Compound, Method, Remark, Hole barrier from the film into the substrate [eV]
ScN(100) deposited on MgNb2O6(010), ML-r2SCAN+rVV10 with HSE06 band edges, -, 3.18
ScF3(110) deposited on HfSiO4(101), ML-r2SCAN+rVV10 with HSE06 band edges, -, -2.61
ferroelectric orthorhombic HfO2(210) deposited on Sr3GaN3(0001), ML-r2SCAN+rVV10 with HSE06 band edges, -, -1.93
"Fm-3m AgCl(111) on P63mc CdSe(0001)B, fit 2", ML-r2SCAN+rVV10 with HSE06 band edges, -, -0.28
"P43212 Cu2S(100) on Immm LiC(112), fit 4", ML-r2SCAN+rVV10 with HSE06 band edges, -, 2.26
B(10-11) deposited on GdScO3(110), ML-r2SCAN+rVV10 with HSE06 band edges, 4f levels left out, 3.54
trigonal La2O3(0001) deposited on hexagonal MoS2(0001), ML-r2SCAN+rVV10 with HSE06 band edges, -, -0.79
BaTe(100) deposited on RbCl(100), ML-r2SCAN+rVV10 with HSE06 band edges, -, 3.33